{"compound": "melt-quenched amorphous Mg0.52Si0.4La0.08O1.274N0.111", "method": "ML-r2SCAN", "remark": "a learned potential made the glass", "estimated gap with tail states [eV]": 3.6}